Cu1 Se4 Ta1 Zr1 [Imma] was studied in ML-DFT-HSE06, where its predicted energy band gap equals 0.00 eV.
a 1T'-MoTe2(001)/cubic ZnS(110) stack was studied in ML-r2SCAN+rVV10 with HSE06 band edges (remark: this method failed a lab check), where its electron injection barrier equals 1.52 eV.
Within ML-DFT-r2SCAN, Ca2 Cr1 O6 Te1 [P21] is found to have an effective mass of a hole (m*h) of 13.1 m_0.
Within ML-DFT-r2SCAN, the (30-31) surface plane of B8 Co4 Nb6 Ni2 Sn5 [P-62m] is found to have a surface energy γ of 1.81 J m-2.
Within ML-DFT-r2SCAN, In4 Se8 Sn1 [R3m] is found to have a r2SCAN electronic dielectric constant of 8.8.
The (02-21) surface plane of Ge3 Pt4 Si1 Te4 [R3] (from the bulk band edges) was studied in ML-r2SCAN+rVV10, where its VBM depth below vacuum equals 5.05 eV.
Within ML-DFT-r2SCAN, B2 Ni3 Zr1 [P6/mmm] is found to have a room-temperature resistivity of 28.6 μΩ-cm.
Within ML-r2SCAN+rVV10, Ir1 Sc7 Te16 [C2] is found to have a shear elastic modulus of 17.9 GPa.
Within ML-r2SCAN with HSE06 band edges, a Hf antisite on the Nb site in Hf2 Nb4 O19 Se1 U1 [P1] (remark: further charges may be stable) is found to have an acceptor level (-/0) above Ev of 0.97 eV.
single-layer WSSe (S side down) on a Zn(0001) electrode was studied in ML-r2SCAN+rVV10, where its work per unit area to rigidly separate the interface equals 0.45 J m-2.
The (103) surface plane of Au1 Hf2 Ti1 [P4/mmm] was studied in ML-DFT-r2SCAN, where its work function equals 3.95 eV.
monolayer phosphorene on ZrSiS was studied in ML-r2SCAN+rVV10, where its work per unit area to rigidly separate the interface equals 0.31 J m-2.
Within ML-r2SCAN+rVV10 with HSE06 band edges, a Li(110)/In2O3(0001) (corundum type) stack is found to have an electron injection barrier of -0.73 eV.
the β-(Al0.25Ga0.75)2O3–β-AlIn0.5Ga0.5O3 heterointerface on a (−201) β-Al0.5Ga1.5O3 substrate was studied in an ML model of a dielectric-dependent hybrid with spin–orbit coupling (remark: this method failed a lab check), where its VBM of the first layer relative to the second layer equals -0.31 eV.
C13H9ClF5N [Pc] was studied in ML-GW (G0W0 from r2SCAN), where its predicted energy band gap equals 6.53 eV.
Within ML-r2SCAN with HSE06 band edges, Sb at the Ge position in Ba1 Ge1 Si1 [Pnma] (remark: further charges may be stable) is found to have an acceptor level (-/0) above Ev of 1.20 eV.
Within ML-r2SCAN+rVV10, O3 S2 Te2 [P21] is found to have a predicted energy band gap of 1.42 eV.
Al0.0625Ga0.9375As0.0625Sb0.9375/AlP on InP(001) was studied in ML-HSE06 with spin–orbit coupling (remark: this method failed a lab check), where its CBM of the second layer relative to the first layer equals -0.60 eV.
Within ML-r2SCAN on a learned potential's paths, Si vacancy migration in O3 Si1 Zn1 [Ibam] (ion charge: 2, path: the easiest) is found to have a diffusion energy barrier of 1.86 eV.
a BaAg5(10-10)/YF3(111) stack was studied in ML-r2SCAN+rVV10 (remark: this method failed a lab check), where its ideal work of separation (W_sep) equals 0.78 J m-2.
Na2USnSe4 [P2/m] was studied in ML-DFT-HSE06, where its predicted energy band gap equals 1.48 eV.
The (011) surface plane of F20 Fe3 O4 Zn9 [Fddd] was studied in ML-r2SCAN+U, where its surface energy γ equals 0.67 J m-2.
Within ML-r2SCAN+U+rVV10, Fe12 Mg2 Mo1 O33 W7 [C2/c] is found to have a predicted energy band gap of 1.35 eV.
a-SiO2-Al2O3-Y2O3 (molar ratio 81.7:14.2:4.1) was studied in ML-DFT-r2SCAN (remark: a learned potential made the glass), where its static relative permittivity εr equals 5.24.
The (010) surface plane of Ni2 Pt5 Zn1 [Pbam] was studied in ML-r2SCAN+rVV10, where its work function equals 5.07 eV.
Within ML-r2SCAN+rVV10, amorphous In55H27C18 at 1.749 g/cm³ (remark: a learned potential made the glass) is found to have an elastic modulus of 47.0 GPa.
A dilute Mo solute in V [Im-3m] was studied in ML-DFT-r2SCAN, where its heat of solution ΔH_sol from the pure element equals -0.25 eV.
an AgMg(110)/paratellurite-type TeO2(100) stack was studied in ML-r2SCAN+rVV10 with HSE06 band edges, where its electron injection barrier equals 1.47 eV.
HfTi3S8 [R-3m] was studied in ML-r2SCAN and r2SCAN+rVV10, where its static εr equals 78.
a Sc5Si3/Si(111) stack, with Er segregated at the interface was studied in ML-DFT-r2SCAN, where its interface energy equals 0.25 J m-2.
Al2 Rh2 Y1 [P4/nmm] was studied in ML-DFT-r2SCAN, where its bulk modulus equals 137 GPa.
a-SiO2-Al2O3-TiO2 (molar ratio 62.8:28.2:9) was studied in an ML model of a learned potential, where its density (d) equals 2.48 g cm⁻³.